Machine-learning estimates, not calculations

ML-predicted r2SCAN+rVV10 predicts that niobium phosphide (001) on top of NdMg2(100) has an ideal work of separation (W_sep) of 2.9 J/m^2. ML-predicted r2SCAN+rVV10 gives PdCoO2(01-15) on top of trinickel diselenide (10-11) an ideal work of separation (W_sep) of 1.69 J/m^2.